Machine-learning estimates, not calculations

We ran ML-HSE06 on a single O atom replacing Hf and Te at a site normally held by O on neighbouring sites in polar orthorhombic HfO2 (remark: shallow levels aren't counted) and found that its thermodynamic -3/-4 level above the valence band is 4.47 eV.